Learned estimates of DFT results for possibly hypothetical materials (not calculations).

tetragonal Ge6PN (I-4m2) | ML-DFT-r2SCAN | shear modulus: 49 GPa
hexagonal LaPd (P6_3/mmc) | ML-r2SCAN+rVV10 | shear modulus: 19.2 GPa
CsRbSnBrF5 (Imm2) | ML-DFT-r2SCAN | shear modulus: 8.0 GPa
tetragonal Au4Pd5Mo (P4/mmm) | ML-DFT-r2SCAN | shear modulus: 47.1 GPa
Sc6Co3Ni6RuGa2 (C2/m) | ML-DFT-r2SCAN | shear modulus: 56 GPa
Ca8Er (I4/mmm) | ML-DFT-r2SCAN | shear modulus: 9.5 GPa
monoclinic Al10NaGe8 (Cc) | ML-r2SCAN+rVV10 | shear modulus: 32.7 GPa
Ni2PtGa2Si (P6mm) | ML-DFT-r2SCAN | shear modulus: 70 GPa
monoclinic NpSrRb2S4 (P2/m) | ML-r2SCAN+rVV10 | shear modulus: 23.1 GPa
trigonal Rh12Sn6Zn2Ta3Np (P-3m1) | ML-DFT-r2SCAN | shear modulus: 50 GPa
Ta7GePb3C2S7 (P-6m2) | ML-DFT-r2SCAN | shear modulus: 36.0 GPa
orthorhombic FeW6Sn5 (Immm) | ML-DFT-r2SCAN | shear modulus: 62 GPa
monoclinic ScZrSi2As4 (Pm) | ML-DFT-r2SCAN | shear modulus: 62 GPa
tetragonal La4Ga2CuSb6Pt7 (P4_1) | ML-DFT-r2SCAN | shear modulus: 34.4 GPa
Li3CdSn6Hg4Se14 (Pmn21) | ML-r2SCAN+D4 | shear modulus: 13.9 GPa
Mg2In8Bi (P4/mmm) | ML-DFT-r2SCAN | shear modulus: 6.8 GPa
orthorhombic BaIrLu (Imma) | ML-DFT-r2SCAN | shear modulus: 16.7 GPa
InRh4Al5 (P4/mmm) | ML-DFT-r2SCAN | shear modulus: 78 GPa
monoclinic SiN (C2/m) | ML-DFT-r2SCAN | shear modulus: 84 GPa
rhombohedral SnY2C (R-3m) | ML-DFT-r2SCAN | shear modulus: 52 GPa
C10H15Br2Cl3O (P21) | ML-r2SCAN+rVV10 | shear modulus: 4.86 GPa
monoclinic GaZn13Y2 (Cm) | ML-DFT-r2SCAN | shear modulus: 49 GPa
orthorhombic ZrPdF6 (Pmn2_1) | ML-r2SCAN+U | shear modulus: 19.7 GPa
Y2AuAl3 (R-3m) | ML-DFT-r2SCAN | shear modulus: 61 GPa
monoclinic NaBrO2 (P2_1/c) | ML-DFT-r2SCAN | shear modulus: 12.5 GPa
hexagonal Sc2B3C (P6/mmm) | ML-DFT-r2SCAN | shear modulus: 209 GPa
cubic Pd3La12BaO4 (Pm-3m) | ML-DFT-PBEsol | shear modulus: 27.3 GPa
tetragonal Ag3CuLa2 (I4/mmm) | ML-DFT-r2SCAN | shear modulus: 16.7 GPa
tetragonal InSc2Ge2 (P4/mbm) | ML-DFT-r2SCAN | shear modulus: 37.0 GPa
orthorhombic Fe3WB2 (Fmm2) | ML-DFT-r2SCAN | shear modulus: 153 GPa
orthorhombic BiSnNaBa3As14 (C222_1) | ML-DFT-r2SCAN | shear modulus: 15.1 GPa
triclinic IrRh7Ni4 (P-1) | ML-DFT-r2SCAN | shear modulus: 123 GPa